Task: estimate the ML-r2SCAN+rVV10 result for amorphous 84.8HfO2-8.7La2O3-6.5ZrO2 (mol%) (remark: a learned potential made the glass).
Answer: density 8.67 g/cm3

Task: estimate the ML-r2SCAN+rVV10 result for a-Si0.41B0.4Al0.19O0.853N0.568 (remark: a learned potential made the glass).
Answer: density 2.45 g/cm3

Task: estimate the ML-DFT-r2SCAN result for Co74Ge18Si8 amorphous alloy (remark: a learned potential made the glass).
Answer: density 8.43 g/cm3

Q: What does ML-r2SCAN+rVV10 give for amorphous 71TiO2-17CaO-12HfO2 (mol%) (remark: a learned potential made the glass)?
A: The density is 4.51 g/cm3.

Task: estimate the ML-r2SCAN+rVV10 result for amorphous Ge6Te46Se48 (remark: a learned potential made the glass).
Answer: density 5.04 g/cm3

Task: estimate the ML-r2SCAN+rVV10 result for amorphous Si62B31Al7 oxynitride with 14% N (remark: a learned potential made the glass).
Answer: density 2.21 g/cm3

Q: What does ML-r2SCAN+rVV10 give for amorphous 36.9ZnO-30.2SnO2-11.7Ga2O3-21.2ZrO2 (mol%) (remark: a learned potential made the glass)?
A: The density is 5.83 g/cm3.

Task: estimate the ML-r2SCAN+rVV10 result for amorphous 42TiO2-35HfO2-23ZrO2 (mol%) (remark: a learned potential made the glass).
Answer: density 6.34 g/cm3

Task: estimate the ML-r2SCAN+rVV10 result for amorphous Ta60Ge40 oxide (remark: a learned potential made the glass).
Answer: density 6.12 g/cm3

Task: estimate the ML-r2SCAN+rVV10 result for amorphous 74.4SiO2-11.1Nb2O5-14.4ZrO2 (mol%) (remark: a learned potential made the glass).
Answer: density 2.97 g/cm3

Task: estimate the ML-DFT-r2SCAN result for Fe69P22Zr9 amorphous alloy (remark: a learned potential made the glass).
Answer: density 6.96 g/cm3

Q: What does ML-DFT-r2SCAN give for Co86B8Fe6 amorphous alloy (remark: a learned potential made the glass)?
A: The density is 8.62 g/cm3.